Surrogate-model predictions

Fm-3m TaC(100) on Fd-3m LuIr2(111) by ML-predicted r2SCAN+rVV10 => interfacial work of separation 3.23 J m⁻²
Pt (001)/ZnO (11−20) (wurtzite type) stack by ML-predicted r2SCAN+rVV10 (remark: this method failed a lab check: a work of adhesion's change between two substrates) => interfacial work of separation 1.65 J m⁻²
cubic CsF (100) with an orthorhombic BaMgF4 (010) overlayer by ML-predicted r2SCAN+rVV10 => interfacial work of separation 0.47 J m⁻²
tetragonal W2B (211) with an orthorhombic Mo2C (010) overlayer by ML-predicted r2SCAN+rVV10 => interfacial work of separation 5.29 J m⁻²
trigonal CaSb2O6 (10-11) with a rhombohedral PtTe (0001) overlayer by ML-predicted r2SCAN+rVV10 (remark: this method failed a lab check: work of separation) => interfacial work of separation 0.4 J m⁻²
P-6m2 MoP(10-11) on I4/mmm HfH2(101) by ML-predicted r2SCAN+rVV10 => interfacial work of separation 3.25 J m⁻²
P4/mmm FeNi(100) on I4/mcm Nb5Si3(100) by ML-predicted r2SCAN+rVV10 => interfacial work of separation 4.24 J m⁻²
W (110)/RhSi (110) (FeSi type) stack by ML-predicted r2SCAN+rVV10 (remark: this method has passed no lab check, and failed one on pairs that react) => interfacial work of separation 4.04 J m⁻²
Sb (0001)/NbB (111) (CrB type) stack by ML-predicted r2SCAN+rVV10 (remark: this method has passed no lab check, and failed one on pairs that react) => interfacial work of separation 1.48 J m⁻²
tetragonal NiSi3P4 (102) with a ferroelectric orthorhombic ZrO2 (100) overlayer by ML-predicted r2SCAN+rVV10 => interfacial work of separation 0.94 J m⁻²
orthorhombic Sr2PdO3 (101) with a rhombohedral TlErS2 (0001) overlayer by ML-predicted r2SCAN+rVV10 => interfacial work of separation 0.76 J m⁻²
Fm-3m Co2MnGe(110) on Fm-3m Cs2SnCl6(110) by ML-predicted r2SCAN+rVV10 (remark: this method failed a lab check: work of separation) => interfacial work of separation 0.96 J m⁻²
Pm-3m NiAl(110) on F-43m TiNiSn(110) by ML-predicted r2SCAN+rVV10 (remark: this method failed a lab check: work of separation) => interfacial work of separation 3.82 J m⁻²
L10 MnPt (101) with a L12 HfIr3 (111) overlayer by ML-predicted r2SCAN+rVV10 => interfacial work of separation 4.84 J m⁻²
cubic Cu3TaSe4 (100) with a tetragonal BaNb4O6 (001) overlayer by ML-predicted r2SCAN+rVV10 (remark: this method failed a lab check: work of separation) => interfacial work of separation 1.24 J m⁻²
I41/amd WB(001) on P-3m1 Sb2Te(0001) by ML-predicted r2SCAN+rVV10 => interfacial work of separation 1.23 J m⁻²